Estimated by a model fitted to DFT

{"compound": "monoclinic HfO2", "space_group": "P2_1/c", "system": "scandium dopant on a hafnium site neighboring a cadmium dopant on a hafnium site (Sc_Hf–Cd_Hf)", "method": "surrogate HSE06", "binding energy (positive if they attract) (Cd_Hf(0) + Sc_Hf(0) → Cd_Hf–Sc_Hf(0)) [eV]": 0.74}
{"compound": "monoclinic ZrO2", "space_group": "P21/c", "system": "Al on Zr's site next to interstitial Co", "method": "surrogate HSE06", "binding energy (positive if they attract) (between neutral defects) [eV]": 3.92}